compound  space group  theory  remark  result
RhO2 on AlGaSb2(001)  -  ML-r2SCAN with HSE06 band edges  this method failed a lab check  electron injection barrier 0.90 eV
RuIr3Cu2B3  #38  ML-DFT-r2SCAN  -  intrinsic resistivity at 300 K 17.2 μΩ-cm